Surrogate-model predictions

silicon, Se on Si's site next to interstitial Na; surrogate HSE06; binding energy (positive if they attract) (between neutral defects): 0.57 eV